Estimated by a model fitted to DFT

When silicon-site beryllium neighboring carbon-site gallium (Be_{Si}–Ga_{C}) in 3C-silicon carbide is calculated with ML-predicted HSE (remark: shallow levels aren't counted), the transition level ε(+/0) measured from the VBM is 0.68 eV.